At the ML-r²SCAN+U level, SrPuO3 in Pm-3m shows a largest sphere-integrated spin magnetic moment of 3.53 Bohr magnetons.

At the ML-r²SCAN+rVV10 shifted to the HSE06 gap level, the rubidium rhodium oxide Rb<sub>3</sub>RhO<sub>2</sub> in Pnnm shows a refractive index n (λ = 589 nm) of 1.99.